Estimated by a model fitted to DFT

When Sr(001) on SiO2(110) (rutile structure) is calculated with estimated r2SCAN+rVV10 (remark: this method failed a lab check: a work of adhesion's change between two substrates), the work of separation is 1.33 J/m².
When Ta₂AlC(0001) (P6₃/mmc)/Mo₃Ga(100) (Pm3̄n) is calculated with estimated r2SCAN+rVV10, the work of separation is 4.96 J/m².
We ran estimated r2SCAN+rVV10 on R-3m Sb(01-15) on I4/mmm NbPd3(101) and found that its work of separation is 2.9 J/m².
We ran estimated r2SCAN+rVV10 on MnBi(101̄0) (P6₃/mmc)/CuTe(001) (Pmmn) and found that its work of separation is 0.26 J/m².
When Ta₂N(112̄1̄) (P3̄1m)/Mg₂PN₃(100) (Cmc2₁) is calculated with estimated r2SCAN+rVV10 (remark: this method failed a lab check: work of separation), the work of separation is 1.47 J/m².
When P6/mmm TaB2(10-12) on Fm-3m PbSe(111) is calculated with estimated r2SCAN+rVV10 (remark: this method failed a lab check: work of separation), the work of separation is 1.89 J/m².
We ran estimated r2SCAN+rVV10 on Ti₃AlN(100) (Pm3̄m)/MgO(100) (Fm3̄m) (remark: this method failed a lab check: work of separation) and found that its work of separation is 2.4 J/m².
We ran estimated r2SCAN+rVV10 on RhTe(101̄0) (P6₃/mmc)/Ga₂AsP(001) (P4̄m2) [zincblende (100)] (remark: this method failed a lab check: work of separation) and found that its work of separation is 0.46 J/m².
When PtGe₂(110) (Pnnm)/SrHBr(001) (P4/nmm) is calculated with estimated r2SCAN+rVV10 (remark: this method failed a lab check: work of separation), the work of separation is 0.27 J/m².
We ran estimated r2SCAN+rVV10 on BaAgSb(0001) (P6₃/mmc)/BeO(112̄0) (P6₃mc) and found that its work of separation is 0.41 J/m².
We ran estimated r2SCAN+rVV10 on MoGe₂(100) (Pnma)/TiGe₂(010) (Fddd) and found that its work of separation is 2.38 J/m².
When Os(0001) (P6₃/mmc)/InN(0001)B (P6₃mc) is calculated with estimated r2SCAN+rVV10 (remark: this method failed a lab check: work of separation), the work of separation is 3.09 J/m².